Estimates only: a machine-learned model predicted what each named method would give, and no value below is a calculation or measurement. Some random noise has been added.

Question: For LaAlO$_3$(11$\bar{2}$0) coated with W(110), with 3.7 atoms/nm² of N at the boundary (remark: this method failed a lab check: a work of adhesion's change between two substrates), what is the relaxed interfacial work of separation in estimated r2SCAN+rVV10? Answer: about 2.06 J/m².
In the case of the interface between CuPd(110) and PdCoO$_2$(01$\bar{1}$2) containing 0.50 ML of B (remark: not checked against measurements), the work of separation (relaxed separated slabs minus the joined interface, per unit area, with the impurity on its preferred side) from estimated r2SCAN meta-GGA is 2.14 J/m².
For the Cd(0001)/B-terminated AlB$_2$(0001) interface with an amount of C equivalent to 1/4 ML (remark: this method has passed no lab check, and failed one on pairs that react), the estimated r2SCAN+rVV10 work of separation after relaxation is 0.8 J/m².
The estimated r2SCAN+rVV10 film-substrate work of separation (including relaxation, with the impurity remaining on the surface where it is more stable) for Tl(0001) bonded to MgB$_2$(10$\bar{1}$1) with 8.7 Si atoms per square nanometre in between (remark: this method has passed no lab check, and failed one on pairs that react) is 1.01 J/m².
With estimated r2SCAN meta-GGA, the interfacial work of separation for the Cr(110)/B-terminated ScB$_2$(11$\bar{2}$1) interface with 3.6 F atoms per square nanometre (remark: not checked against measurements) is 3.56 J/m².
In this work, the interfacial work of separation for the AgMg(110)-on-IrO$_2$(100) interface carrying H at an areal density of 14.2 nm^-2 (remark: not checked against measurements) at the estimated r2SCAN meta-GGA level is 2.1 J/m².
Estimated r2SCAN meta-GGA relaxed work of adhesion for the Pt(001)/MgO(110) stack with C at a coverage of 0.15 ML between the layers (remark: not checked against measurements): about 1.9 J/m².
The table lists the estimated r2SCAN+rVV10 relaxed work of adhesion for Pt$_3$Sn(111) in contact with MgF$_2$(101) across an interface containing 13.8 atoms/nm² of C (remark: this method failed a lab check: a work of adhesion's change between two substrates) as about 0.50 J/m².
If estimated r2SCAN+rVV10 is used for the Nb(110)/Zr-terminated CaZrO$_3$(010) junction incorporating S impurities at 1.0e15 cm⁻² (remark: this method failed a lab check: a work of adhesion's change between two substrates), the resulting relaxed work of adhesion is 0.7 J/m².
In estimated r2SCAN meta-GGA, the relaxed work of adhesion associated with the Ir(001)/LiTaO$_3$(10$\bar{1}$0) boundary decorated with 5.0e14 B atoms per square centimetre (remark: not checked against measurements) is 0.8 J/m².
